These calculated values have been blurred a little, so none is exact.

With exchange and correlation described by approximate HSE06, the energy at the top of the highest solute-atom jump for diffusion of the C_N-V_N complex in orthorhombic disilicon dinitride oxide (q = 0) is about 4.82 eV.
Next is diffusion of the F_O-V_O complex in bixbyite yttrium sesquioxide (q = +3) (remark: The guest and the vacancy have formal charges of one sign, so they may repel, and be kept together only by the definition), where approximate HSE06 puts the energy at the top of the highest solute-atom jump at about 1.33 eV.
Density functional theory with approximate r2SCAN puts the energy at the top of the highest solute-atom jump for Ga migration by the vacancy mechanism in Rh (Fm-3m, fcc, on Rh's site, paired with a vacancy of Rh) at 0.9 eV.
Evaluating the energy at the top of the highest solute-atom jump for diffusion of the Sn_Sc-V_Sc complex in bixbyite scandium sesquioxide (q = -2) with approximate r2SCAN gives about 3.0 eV.
The energy at the top of the highest solute-atom jump that approximate HSE06 assigns to F migration by the vacancy mechanism in Y2O3 (Ia-3, bixbyite, on O's site, paired with a vacancy of O, charge +1) is about 1.5 eV.
Approximate r2SCAN predicts the energy at the top of the highest solute-atom jump for diffusion of the P_Si-V_Si complex in 4H-carborundum (q = +1) (remark: The program warned of excitonic_instability at the lowest form or on the highest hop, so an electronic state may not be the lowest; At the highest saddle the closed shell isn't the lowest electronic state; If the spin changes on the way, to 2 unpaired electrons, the barrier in r2SCAN could be as low as 5.53 eV; If the spin changes on the way, to 2 unpaired electrons, the barrier in HSE06 could be as low as 6.24 eV) to be 6.2 eV.
The approximate r2SCAN functional places the energy at the top of the highest solute-atom jump for diffusion of the Ni_Mg-V_Mg complex in magnesium monoxide (q = -2, unpaired electrons: 2) at 1.61 eV.
With exchange and correlation described by approximate r2SCAN, the energy at the top of the highest solute-atom jump for diffusion of the F_O-V_O complex in monoclinic hafnium(IV) oxide (q = +1) is 2.90 eV.
The energy at the top of the highest solute-atom jump that approximate HSE06 assigns to diffusion of the N_As-V_As complex in aluminium arsenide (q = -1) is about 2.0 eV.
Note that the approximate r2SCAN energy at the top of the highest solute-atom jump for diffusion of the Cr_Ta-V_Ta complex in WC-type tantalum(III) nitride is 1.92 eV.
The energy at the top of the highest solute-atom jump that approximate r2SCAN assigns to diffusion of the Ti_Be-V_Be complex in wurtzite beryllium monoxide (q = 0) is 0.20 eV.
What does approximate HSE06 give for the energy at the top of the highest solute-atom jump of diffusion of the Ga_Y-V_Y complex in bixbyite yttrium sesquioxide (q = -3)? about 1.61 eV.
Applied to diffusion of the Si_Zr-V_Zr complex in rock salt zirconium(III) nitride (remark: The lowest form has the vacancy as far from the guest as the definition allows, so they may repel, and be kept together only by the definition), approximate r2SCAN gives the energy at the top of the highest solute-atom jump as about 0.90 eV.
Applied to diffusion of the F_O-V_O complex in bixbyite scandium sesquioxide (q = +1) (remark: At the highest saddle the closed shell isn't the lowest electronic state), approximate HSE06 gives the energy at the top of the highest solute-atom jump as about 2.48 eV.
For diffusion of the F_O-V_O complex in magnesium monoxide (q = +1) (remark: At the highest saddle the closed shell isn't the lowest electronic state), the energy at the top of the highest solute-atom jump expected from approximate HSE06 is about 3.7 eV.
In the approximate r2SCAN description of diffusion of the Cu_Cd-V_Cd complex in cadmium(II) telluride (q = -2, unpaired electrons: 1), the energy at the top of the highest solute-atom jump is 1.0 eV.
